* ordered LiHf0.5Zr3.5CuN6 (space group P1): ML-G0W0 with spin-orbit coupling predicted bandgap 1.45 eV
* FeNaO6Pu (space group P42nm): ML-HSE predicted bandgap 2.23 eV
* Cs3RbNaTaTeSe5 (space group P-1): ML-HSE predicted bandgap 2.34 eV
* MgSnGeSe4 (space group P1): ML-HSE predicted bandgap 1.72 eV
* As3F17Mn3O (space group Fmmm): ML-HSE predicted bandgap 3.17 eV
* ordered Hf0.5Ti0.5PdC2 (space group P4/mmm): ML-HSE predicted bandgap 0.00 eV
* Li2AuTaTe4 (space group P-42m): ML-HSE predicted bandgap 1.93 eV
* C3GaNSi3 (space group C2221): ML-HSE predicted bandgap 2.85 eV